monoclinic Cs₂Li₃H₅ in C2/m, #12 was studied in ML-r²SCAN, where its effective mass of electrons equals 0.7 m_e.